Machine-learning estimates, not calculations

Compound	Functional	Remark	Result
Cs2S3(110) (Cmc2_1) with a RbTmS2(0001) (R-3m) overlayer	estimated r2SCAN+rVV10	-	work of separation (WoS) 0.5 J m⁻²
Pd20Te7(11-20) (R-3) with a TiTe2(0001) (P-3m1) overlayer	estimated r2SCAN+rVV10	-	work of separation (WoS) 0.93 J m⁻²
MgF2(100) (P4_2/mnm) with a PdCu3(110) (Pm-3m) overlayer	estimated r2SCAN+rVV10	this method failed a lab check: work of separation	work of separation (WoS) 0.49 J m⁻²
Pnma ZrGe(001) on I-42m Ag2BaGeS4(110)	estimated r2SCAN+rVV10	this method failed a lab check: work of separation	work of separation (WoS) 1.35 J m⁻²
CuAu(101) on top of B-ended MgB2(0001)	estimated r2SCAN+rVV10	this method has passed no lab check, and failed one on pairs that react	interfacial cleavage energy 3.16 J m⁻²
LaTe(100) (Fm-3m) with a NiB(111) (Cmcm) overlayer	estimated r2SCAN+rVV10	-	work of separation (WoS) 1.84 J m⁻²
AuSn(0001) (P6_3/mmc) with a NiSi2(110) (Fm-3m) overlayer	estimated r2SCAN+rVV10	-	work of separation (WoS) 1.93 J m⁻²
NbSi2(0001) (P6_222) with a TiSe(10-10) (P6_3/mmc) overlayer	estimated r2SCAN+rVV10	-	work of separation (WoS) 1.95 J m⁻²